At the ML-r2SCAN level, Be2HfF8 (Pm) shows a CBM effective mass of 6.1 m_0.

According to ML-r²SCAN+rVV10, amorphous Zr47Bi30Al23 oxide (remark: a learned potential made the glass) has a density of 6.18 g/cm³.

According to ML-r²SCAN with hybrid band edges, amorphous Dy0.8Si0.2O1.6 on 4H-SiC (remark: a learned potential made the glass; this method failed a lab check; 4f levels left out) has an electron tunneling barrier of 0.64 eV.

At the ML model of the study of adsorption in HSE06+D4 (starting from r²SCAN's structures) level, the (20-1) surface of Ag6AuIn2 (C2/m) shows a hydrogen adsorption energy E$_{ads}$ at the HSE06-D4 level of 0.12 eV.

At the ML-r²SCAN+rVV10 level, Pm-3m LaMg(100) on I-42d MgGeP2(001) (remark: this method failed a lab check) shows a work of separation W$_{sep}$ of 3.17 J m-2.

According to ML-r2SCAN, a (111)-oriented surface of Zn$_2$AuLa (Amm2, #38) has a surface energy σ of 0.97 J m-2.

At the ML-HSE06+SOC level, the interface of GaAs$_{0.5}$Sb$_{0.5}$ with Cd$_{0.125}$Mg$_{0.875}$Se, (001) orientation, at the in-plane lattice constant of InAs$_{0.5625}$P$_{0.4375}$ (remark: this method failed a lab check) shows a valence band offset of GaAs$_{0.5}$Sb$_{0.5}$ with respect to Cd$_{0.125}$Mg$_{0.875}$Se of 2.05 eV.

At the ML-r2SCAN level, Gd3GeAlS7 (P63) shows a valence-band hole effective mass of 1.30 m_0.

According to ML-r²SCAN+rVV10, a film of Fe(110) on YOF(0001) (remark: this method failed a lab check) has a work of separation W$_{sep}$ of 0.56 J m-2.

At the ML-r²SCAN+rVV10 level, amorphous Si$_{0.72}$Ba$_{0.28}$O$_x$N$_y$ (N/(N+O) = 0.64) (remark: a learned potential made the glass) shows a modulus of elasticity in tension of 100 GPa.

According to ML-HSE06, a Co antisite on the Y site in CoYGeO$_5$ (Pbam, #55) (remark: further charges may be stable) has a (0/+1) level relative to the valence band maximum of 0.21 eV.

At the ML-r²SCAN with HSE06's shift level, amorphous Hf40Sr34Al22Nb4 oxide (remark: a learned potential made the glass; this method failed a lab check) shows a predicted optical band gap (Tauc) of 5.06 eV.